| Compound | Space group | System | Theory | Result |
|---|---|---|---|---|
| Bi2Fe2O5 | Pnma | at 300 K | ML-r²SCAN+U | ω at 50% κph accumulation 35 cm⁻¹ |
| Ti4Ni2SiIn | R-3m | - | ML-r2SCAN meta-GGA | width of the energy range where the principal components of Re ε differ in sign 0.00 eV |
| monoclinic Pb2O3(100) grown on rhombohedral CuAlO2(01-12) | - | - | ML-r²SCAN+rVV10 | interfacial dipole -0.5 eV |
| Al3CoRh4O12 | R3m | - | ML-r2SCAN meta-GGA | energy separation between the two highest valence bands 0.01 eV |
| orthorhombic HfCoSn | #42 | - | ML-r2SCAN meta-GGA | negative ratio of transverse to axial strain 0.28 |
| rhombohedral Zn3CdSe5S | #155 | - | ML-r²SCAN+rVV10 and r²SCAN | maximum effective transverse piezoelectric coefficient e31,f 0.13 C m⁻² |
| tetragonal Ba2BiSc4In3O2 | #139 | - | ML-r2SCAN meta-GGA | Young's modulus (Y) 81 GPa |
| tetragonal NaLaZrO4 | #129 | - | ML-r²SCAN shifted to the HSE06 gap | optical absorption edge at 1 μm⁻¹ (direct transitions only) 5.6 eV |
| tetragonal Hf8Au | #139 | - | ML-r2SCAN meta-GGA | estimated Eg^SOC 0.0 eV |
| ZrVZn4 | P63mc | - | ML-r2SCAN meta-GGA | ρλ product along the best axis 27 ×10⁻¹⁶ Ω m² |
| tetragonal Cd4SbPO | #107 | - | ML-r²SCAN shifted to the HSE06 gap | theoretical maximum power conversion efficiency of a 0.5 μm thick solar cell from direct absorption 7 % |
| orthorhombic Na4Cd2Si3O10 | #70 | - | ML-r2SCAN meta-GGA | longitudinal sound velocity vL 5.9 km/s |
| tetragonal Ca2CdHgTe4 | #130 | - | ML-HSE06 hybrid DFT | high-frequency polarizability α∞ 43 Å³ per formula unit |
| tetragonal TiAl3(112) grown on SiC(100) [F-43m] | - | - | ML-r²SCAN+rVV10 | interfacial dipole -1.9 eV |
| hexagonal Mg2Hf3O8 | #186 | - | ML-r²SCAN shifted to the HSE06 gap | estimated energy difference ΔE (absorption onset minus band gap) 0.20 eV |
| tetragonal YPd3C | #99 | - | ML-r2SCAN meta-GGA | stiffness matrix element C33 246 GPa |